Approximate values: calculated results with some random noise added.

At the approximate r2SCAN+rVV10 level, the reversible work per unit area to separate the interface into two free surfaces for Al(111) on BP(110) (zinc blende structure) (remark: this method failed its lab check) is about 2.25 J m⁻².
Question: For Sr(001) on Mo2C(110) (ζ-Fe2N structure), what is the reversible work per unit area to separate the interface into two free surfaces in approximate r2SCAN+rVV10? Answer: about 2.75 J m⁻².
Next is the CuGaSe2(101)/cubic GeTe(110) interface, where approximate r2SCAN+rVV10 puts the work per unit area to separate the interface into two free surfaces at 0.4 J m⁻².
Turning to Im-3m Ta(100) on I4/mmm MoSi2(001), the approximate r2SCAN+rVV10 work per unit area to separate the interface into two free surfaces amounts to 5.19 J m⁻².
For X1 oxyorthosilicate-structured La2SiO5(−101) covered by Re(0001) (remark: this method failed a lab check: a work of adhesion's change between two substrates), we find the approximate r2SCAN+rVV10 reversible work per unit area to separate the interface into two free surfaces to be about 1.33 J m⁻².
Approximate r2SCAN+rVV10 puts the reversible work per unit area to separate the interface into two free surfaces for ilmenite-structured ZnTiO3(0001) covered by CuPd(110) (remark: this method failed a lab check: a work of adhesion's change between two substrates) at about 1.3 J m⁻².
The approximate r2SCAN+rVV10 number for the reversible work per unit area to separate the interface into two free surfaces of monoclinic tungsten trioxide-structured WO3(010) covered by Au(111) (remark: this method failed a lab check: a work of adhesion's change between two substrates) is about 0.1 J m⁻².
The reversible work per unit area to separate the interface into two free surfaces for orthorhombic perovskite-structured YAlO3(010) covered by Au(111) (remark: this method failed a lab check: a work of adhesion's change between two substrates), according to approximate r2SCAN+rVV10, is about 1.4 J m⁻².
Applied to the HfB2(0001)/Al(111) interface, approximate r2SCAN+rVV10 gives the work per unit area to separate the interface into two free surfaces as 3.3 J m⁻².
Modelling rock salt-structured TiC(110) covered by Cu(001) with approximate r2SCAN+rVV10, one finds that the reversible work per unit area to separate the interface into two free surfaces is about 3.8 J m⁻².
Within approximate r2SCAN+rVV10, the work per unit area to separate the interface into two free surfaces for the NiGe(001)/PdSb2(100) interface comes to 1.50 J m⁻².
The entry for the HgIn(01-12)/ScAs(100) interface records the approximate r2SCAN+rVV10 work per unit area to separate the interface into two free surfaces as 0.66 J m⁻².
Next is the Ni3N(10-11)/AlSb(110) interface (remark: this method failed a lab check: work of separation), where approximate r2SCAN+rVV10 puts the work per unit area to separate the interface into two free surfaces at about 2.73 J m⁻².
